Machine-learning estimates, not calculations

* zinc monoxide [P6_3mc], migration of the Ti_Zn–Va_Zn pair, wurtzite, charge state 0: ML-HSE06 migration barrier 1.53 eV
* titanium(IV) oxide [I4_1/amd], migration of the Cu_Ti–Va_Ti pair, anatase, charge state -6: ML-estimated HSE06 migration barrier 2.07 eV
* carborundum [F-43m], migration of the Ta_Si–Va_Si pair, 3C, charge state +1: surrogate HSE06 migration barrier 5.93 eV
* zinc telluride [F-43m], interstitial antimony diffusion, zinc-blende, charge state 0: ML-estimated r2SCAN migration barrier 0.6 eV
* yttrium sesquioxide [Ia-3], interstitial sulfur diffusion, bixbyite, charge state 0: surrogate r2SCAN migration barrier 1.21 eV
* hafnium(IV) silicate [I4_1/amd], interstitial bismuth diffusion, zircon-type, charge state +1: ML-r2SCAN migration barrier 0.48 eV
* ZnSe [F-43m], Br migration by the interstitial mechanism, zinc-blende, charge +3: ML-r2SCAN migration barrier 1.25 eV
* Al2O3 [C2/m], Se migration by the interstitial mechanism, θ-phase, charge -2: ML-r2SCAN migration barrier 1.23 eV